1. Nd3WO9B in P63, hexagonal: ML-HSE06 hybrid DFT (remark: 4f levels left out) estimated energy band gap 4.87 eV
2. Sc2MgZr3 in Cmcm, neutral Sc vacancy, Sc-rich: ML-r2SCAN meta-GGA E_f 2.17 eV
3. SiO2–Cr3Tc interface: ML-r2SCAN meta-GGA (remark: a learned potential made the glass; this method failed a lab check) EWF 4.06 eV
4. lanthanum rhodium carbide La4Rh3C5 in C2/m, monoclinic: ML-r2SCAN meta-GGA plasma frequency 2.17 eV